According to ML-r²SCAN+U shifted to the HSE06 gap, rhombohedral Cu1 Hf1 O6 Tl2 in #146 has an estimated absorption onset energy minus bandgap of 0.328 eV.
According to ML-r²SCAN+U shifted to the HSE06 gap, monoclinic O10 P2 Ti1 V2 in #14 has an estimated absorption onset energy minus bandgap of 0.068 eV.
According to ML-r²SCAN+rVV10 shifted to the HSE06 gap, triclinic H8 N2 O2 P4 Se1 in #2 has an estimated absorption onset energy minus bandgap of 0.165 eV.
At the ML-r²SCAN+U+rVV10 shifted to the HSE06 gap level, orthorhombic Cl11 H2 Pb1 Sr1 W1 in #44 shows an estimated absorption onset energy minus bandgap of 0.227 eV.
According to ML-r²SCAN+rVV10 shifted to the HSE06 gap, monoclinic F6 H5 O2 Sb1 in #15 has an estimated absorption onset energy minus bandgap of 0.296 eV.
At the ML-r²SCAN shifted to the HSE06 gap level, SnGe(PO4)2 in C2/m shows an estimated absorption onset energy minus bandgap of 0.264 eV.
According to ML-r²SCAN+rVV10 shifted to the HSE06 gap, triclinic B6 Cl2 F1 H15 in #1 has an estimated absorption onset energy minus bandgap of 0.160 eV.
At the ML-r²SCAN shifted to the HSE06 gap level, monoclinic Cu1 Hg1 O8 Pu2 in #6 shows an estimated absorption onset energy minus bandgap of 0.129 eV.